According to ML-r²SCAN, tetragonal AlZnRh2Co2Ti2 [No. 115] has a total magnetic moment per atom of 0.000 μB/atom.
According to ML-r2SCAN + spin-orbit coupling, monoclinic Nb2MgCa3S9 [No. 14] has a spin-splitting strength α in the conduction band of 0.0000 eV Å.